Tl2Ge(SbO3)2, ML-estimated forbidden gap: 2.79 eV (RT)
Rb4Li9(SbSe3)4, ML-estimated forbidden gap: 1.69 eV (RT)